Estimates, from a fitted model

Columns: ML-estimated E_g [eV]; ML-estimated heat of formation [eV/atom]; ML-estimated Debye temperature θ_D [K]
Y₂.₈Sm₀.₂GaS₆ 2.76 -2.01 315
Rb₃Sb₂Cl₉ 2.80 -1.54 167
Ba3Sm2Se6 2.14 -2.24 202
Ba₀.₃Pb₀.₇Se₀.₉₆₃ 1.19 -1.03 175
YCl₂.₇Br₀.₃ (C2/m) 5.97 -2.58 190
Rb₀.₉₉Cs₀.₀₁CrTe₂ 0.81 -0.74 197
Na2Pt(ClO3)6 3.38 -0.36 242
LiCu₃TiSe₂.₄S₁.₆ 1.94 -0.83 263
calcium monofluorophosphate 7.94 -3.22 469
Cs₂EuHS₂O₉ 2.89 -2.17 239
Lu₀.₉₂In₀.₀₈AsO₄ 5.36 -2.60 421
Cu5Ge2S7 1.33 -0.39 328
Pb₀.₉₉Fe₀.₀₁O₂ (P4₂/mnm) 1.57 -0.96 313
KGdIn₄Hg₁₀Te₁₈ 0.88 -0.40 128
Mn(LaSe2)2 (C2/m) 1.48 -1.86 220
Tl₄SnSe₃ 0.35 -0.37 134